Estimates for ideal, clean interfaces

At the ML-predicted r²SCAN+rVV10 level, cubic V₃Ge(111) grown on orthorhombic Ti₃B₄(001) shows a work per unit area to separate the interface into two free surfaces of 4.3 J m⁻².
According to ML-predicted r²SCAN+rVV10, cubic Fe₄N(110) grown on tetragonal CoSn₂(110) has a work per unit area to separate the interface into two free surfaces of 3.6 J m⁻².
At the ML-predicted r²SCAN+rVV10 level, rhombohedral PdCoO₂(01-15) grown on cubic KMgF₃(100) (remark: this method failed a lab check: work of separation) shows a work per unit area to separate the interface into two free surfaces of 0.9 J m⁻².
At the ML-predicted r²SCAN+rVV10 level, tetragonal V₃S(110) grown on hexagonal Tm(10-11) shows a work per unit area to separate the interface into two free surfaces of 2.7 J m⁻².
At the ML-predicted r²SCAN+rVV10 level, Ru(0001) deposited on RhSi(110) (FeSi type) (remark: this method has passed no lab check, and failed one on pairs that react) shows a reversible work per unit area to separate the interface into two free surfaces of 4.1 J m⁻².
According to ML-predicted r²SCAN+rVV10, orthorhombic CrB(111) grown on trigonal CaZn₂P₂(0001) (remark: this method failed a lab check: work of separation) has a work per unit area to separate the interface into two free surfaces of 1.6 J m⁻².
According to ML-predicted r²SCAN+rVV10, monoclinic Cu₆Sn₅(001) grown on cubic TiRe(110) has a work per unit area to separate the interface into two free surfaces of 3.4 J m⁻².
According to ML-predicted r²SCAN+rVV10, cubic CoSi(100) grown on cubic HfPdSn(100) (remark: this method failed a lab check: work of separation) has a work per unit area to separate the interface into two free surfaces of 3.1 J m⁻².
According to ML-predicted r²SCAN+rVV10, cubic Nb₃Sn(111) grown on hexagonal Zr(0001) has a work per unit area to separate the interface into two free surfaces of 3.5 J m⁻².
According to ML-predicted r²SCAN+rVV10, orthorhombic Ni₂Ge(001) grown on cubic LiBr(100) (remark: this method failed a lab check: work of separation) has a work per unit area to separate the interface into two free surfaces of 0.8 J m⁻².
At the ML-predicted r²SCAN+rVV10 level, cubic Cu(110) grown on orthorhombic CdP₂(100) (remark: this method failed a lab check: work of separation) shows a work per unit area to separate the interface into two free surfaces of 1.7 J m⁻².
According to ML-predicted r²SCAN+rVV10, P4/mmm NbRu(101) on P63/mmc Pm(0001) has a work per unit area to separate the interface into two free surfaces of 3.3 J m⁻².
At the ML-predicted r²SCAN+rVV10 level, tetragonal CuGaSe₂(101) grown on hexagonal WSe₂(0001) shows a work per unit area to separate the interface into two free surfaces of 0.2 J m⁻².
At the ML-predicted r²SCAN+rVV10 level, hexagonal BaAg₅(10-10) grown on hexagonal Re(0001) shows a work per unit area to separate the interface into two free surfaces of 2.5 J m⁻².
According to ML-predicted r²SCAN+rVV10, P63/mmc Lu(10-10) on P63/mmc Mg3BN3(10-10) (remark: this method failed a lab check: work of separation) has a work per unit area to separate the interface into two free surfaces of 2.3 J m⁻².
According to ML-predicted r²SCAN+rVV10, Cmcm ScGe(111) on Cmce CoGe2(201) has a work per unit area to separate the interface into two free surfaces of 2.1 J m⁻².